Estimated by a model fitted to DFT

[ML-estimated r2SCAN] TiC (space group Fm-3m), Zn migration by the vacancy mechanism, rock-salt, on Ti's site, paired with a vacancy of Ti: migration barrier = 4.24 eV
[surrogate r2SCAN] Ga2O3 (space group C2/m), Pd migration by the interstitial mechanism, β-phase, charge +2: migration barrier = 0.78 eV
[ML-predicted HSE06] lanthanum(III) oxide (space group P3̄m1, No. 164), Biᵢ migration, hexagonal, q = +1: migration barrier = 0.94 eV
[surrogate r2SCAN] beryllium monoxide (space group P6₃mc, No. 186), Gaᵢ migration, wurtzite, q = +3: migration barrier = 1.67 eV
[estimated r2SCAN] LaAlO3 (space group R-3c), Au migration by the interstitial mechanism, rhombohedral, charge +3: migration barrier = 2.16 eV
[ML-estimated HSE06] WS2 (space group P63/mmc), Mo migration by the interstitial mechanism, bulk 2H, charge +3: migration barrier = 1.62 eV
[ML-estimated r2SCAN] indium sesquioxide (space group Ia3̄, No. 206), Hfᵢ migration, bixbyite, q = +2: migration barrier = 1.96 eV
[ML-predicted r2SCAN] elemental silicon (space group Fd3̄m, No. 227), v_Si-mediated Ni_Si diffusion, diamond-cubic, q = +2: migration barrier = 1.45 eV
[ML-predicted r2SCAN] titanium disilicide (space group Fddd, No. 70), v_Si-mediated Zn_Si diffusion, C54: migration barrier = 1.11 eV
[ML-estimated r2SCAN] ordered Hf₀.₅Zr₀.₅O₂ (space group Pc, No. 7), Teᵢ migration, ordered ferroelectric, q = 0: migration barrier = 0.95 eV
[ML-r2SCAN] zirconium oxide (space group P4₂/nmc, No. 137), Crᵢ migration, tetragonal, q = +2: migration barrier = 2.2 eV
[estimated r2SCAN] carbon (space group Fd3̄m, No. 227), Ruᵢ migration, diamond-cubic, q = +2: migration barrier = 3.61 eV